# Surrogate-model predictions for possibly hypothetical materials

| compound | symmetry | theory | surface energy [J/m^2] |
|---|---|---|---|
| Zr3Co4Be7Si(100) slab | No. 225 | ML-r2SCAN | 2.27 |